## amorphous Ta2O5-doped GeO2 (5.3 mol% Ta2O5)
ML-r2SCAN+rVV10 results
remark: a learned potential made the glass
Young's modulus: 48.6 GPa

## amorphous HfO2-doped TiO2 (17 mol% HfO2)
ML-r2SCAN+rVV10 results
remark: a learned potential made the glass
Young's modulus: 129 GPa

## amorphous La29Se52S19
ML-r2SCAN+rVV10 results
remark: a learned potential made the glass
Young's modulus: 41.0 GPa

## amorphous Ti62Ta38 oxide
ML-r2SCAN+rVV10 results
remark: a learned potential made the glass
Young's modulus: 106 GPa